Surrogate-model predictions

With surrogate r²SCAN, we obtain for P diffusing interstitially in zinc-blende ZnTe (net charge 0) a migration barrier of 0.54 eV.

Calculations on F on O's site next to interstitial Co in ceria (CeO2) in Fm-3m with ML-estimated HSE yield a binding energy (positive if they attract) (F_O(+1) + Co_i(-1) → F_O–Co_i(0)) of 0.42 eV.

With estimated HSE, we obtain for the Mn-Si pair (Mnᵢ–Si_C) in C in Fd3̄m, #227 (remark: shallow levels aren't counted) a transition level above valence band (+2/+1) of 1.77 eV.

Calculations on C on As's site next to Ti on Ga's site in zinc-blende GaAs in F-43m with ML-HSE yield a binding energy (positive if they attract) (C_As(-1) + Ti_Ga(0) → C_As–Ti_Ga(-1)) of 0.07 eV.

Calculations on the Pd-N pair (Pd_Si–N_Si) in diamond cubic Si with ML-HSE (remark: shallow levels aren't counted) yield a transition level above valence band (+1/0) of 0.42 eV.

With ML-predicted HSE, we obtain for Mg on Hf's site next to Te on O's site in HfO2 in Pca21 a binding energy (positive if they attract) (between neutral defects) of 3.68 eV.

With ML-estimated HSE, we obtain for the W-Al pair (W_Ga–Al_Ga) in wurtzite GaN a binding energy (positive if they attract) (Al_Ga(0) + W_Ga(+3) → Al_Ga–W_Ga(+3)) of -0.14 eV.

Calculations on the vacancy-vacancy pair (V_N–V_N) in wurtzite AlN in P6₃mc, #186 with surrogate HSE yield a binding energy (positive if they attract) (between neutral defects) of 1.03 eV.

With ML-estimated HSE, we obtain for the Li-Be pair (Li_Si–Be_Si) in α-quartz SiO₂ in P3₂21, #154 (remark: shallow levels aren't counted) a transition level above valence band (-2/-3) of 4.74 eV.

Calculations on the Mn-Y pair (Mnᵢ–Y_Ca) in CaF₂ in Fm3̄m, #225 with estimated HSE yield a binding energy (positive if they attract) (between neutral defects) of 1.7 eV.

With ML-HSE, we obtain for the Mg-Ag pair (Mg_B–Ag_B) in hexagonal BN a binding energy (positive if they attract) (Ag_B(0) + Mg_B(0) → Ag_B–Mg_B(0)) of 1.9 eV.

Calculations on S on Te's site next to Y on Cd's site in zinc-blende CdTe in F-43m with ML-estimated HSE yield a binding energy (positive if they attract) (Fermi level at the conduction band's bottom) of 0.18 eV.

With ML-predicted HSE, we obtain for Ba diffusing interstitially in wurtzite ZnO (doubly positive) a migration barrier of 0.75 eV.

With surrogate HSE, we obtain for Ni diffusing interstitially in β-Ga₂O₃ (net charge 0) a migration barrier of 0.37 eV.

With ML-estimated HSE, we obtain for the Li-In pair (Li_Zr–In_Zr) in monoclinic ZrO₂ in P2₁/c, #14 a binding energy (positive if they attract) (In_Zr(-1) + Li_Zr(+1) → In_Zr–Li_Zr(0)) of 0.86 eV.

With surrogate HSE, we obtain for the Hf-F pair (Hf_Mg–F_O) in MgO in Fm3̄m, #225 a binding energy (positive if they attract) (F_O(+1) + Hf_Mg(+1) → F_O–Hf_Mg(+2)) of -0.48 eV.

With ML-predicted HSE, we obtain for Si on C's site next to a vacancy of Si in 4H-SiC in P63mc a binding energy (positive if they attract) (Si_C(0) + v_Si(-2) → Si_C–v_Si(-2)) of 2.52 eV.

Calculations on the Na-B pair (Na_Si–B_Si) in β-Si₃N₄ with ML-HSE yield a binding energy (positive if they attract) (B_Si(0) + Na_Si(0) → B_Si–Na_Si(0)) of 1.48 eV.

With ML-predicted r²SCAN, we obtain for W migration by the vacancy mechanism in YOF in R-3m (rhombohedral, on Y's site, paired with a vacancy of Y, charge -2) a migration barrier of 3.44 eV.

Calculations on the Na-Cl pair (Na_La–Cl_O) in rhombohedral perovskite LaAlO₃ with surrogate HSE yield a binding energy (positive if they attract) (Fermi level at the conduction band's bottom) of 0.88 eV.

Calculations on the H-Mo pair (Hᵢ–Mo_Y) in C-type Y₂O₃ with estimated HSE (remark: shallow levels aren't counted) yield a transition level above valence band (0/-1) of 4.41 eV.

Calculations on the Cu-Cd pair (Cu_In–Cd_In) in bixbyite In₂O₃ with ML-HSE yield a binding energy (positive if they attract) (Cd_In(+1) + Cu_In(+1) → Cd_In–Cu_In(+2)) of 0.34 eV.

Calculations on the Na-Cu pair (Naᵢ–Cu_Be) in wurtzite BeO with surrogate HSE yield a binding energy (positive if they attract) (Fermi level at the conduction band's bottom) of 1.24 eV.

With ML-predicted HSE, we obtain for the S-Au pair (S_Ge–Au_Si) in zinc-blende SiGe in F4̄3m, #216 (an ordered alloy) a binding energy (positive if they attract) (Au_Si(-1) + S_Ge(+1) → Au_Si–S_Ge(0)) of 1.97 eV.